Learned estimates of DFT results

ML-r2SCAN gives La3Mg2Ni4 (C2/m, #12) a smallest intraband plasma frequency of 2.3 eV. ML-r2SCAN gives Y5Ni2Sn (P4/mmm, #123) a smallest intraband plasma frequency of 2.0 eV. ML-r2SCAN gives Cr5Mn (Cmmm, #65) a smallest intraband plasma frequency of 2.5 eV. ML-r2SCAN+rVV10 predicts that Ba8HfAsP2 (C2/m, #12) has a smallest intraband plasma frequency of 0.7 eV.